ML estimates for materials that may not exist

crystal	space group	method	CBM effective mass [m0]
monoclinic Hf7 O27 Te5 Tm2	C2	ML-r2SCAN	1.76
V(PO4)F	P-1	ML-r²SCAN+U	2.8
monoclinic La2 O5 Se1	P2₁/c	ML-r2SCAN	2.71
monoclinic La2 Sb1 Se6 Tl3	C2/m	ML-r²SCAN+rVV10	0.29
tetragonal Li9 Na3 Nb4 O16	I4̄2m	ML-r²SCAN+U	2.05
monoclinic In1 Li3 O8 V2	C2/m	ML-r2SCAN	5.2
monoclinic Ga1 O12 Sc7	C2/c	ML-r2SCAN	1.54
Nb4MoP3O20	P21/c	ML-r2SCAN	3.1
S6H8FAlO2	P41	ML-r²SCAN+rVV10	2.19
monoclinic Ag3 Cl12 Li1 Pd2 Rb4	C2/m	ML-r²SCAN+rVV10	1.68
cubic Ni2 O9 Sr6 Te1	Fm3̄m	ML-HSE06 with spin-orbit coupling where it matters, over all directions	1.62
triclinic Cd1 Ga1 In1 O3 S1	P1	ML-r²SCAN+rVV10	0.225
monoclinic C₃H₁₂NNaO₈As₂	P2₁	ML-r²SCAN+rVV10	0.88
monoclinic Hf7 O16 Si1	Pc	ML-r2SCAN	3.6
monoclinic Cl6 Cs1 Mn2 Tl1	C2/c	ML-r²SCAN+rVV10	3.2
TlV3Bi2P6O21	C2/c	ML-r²SCAN+U	7.7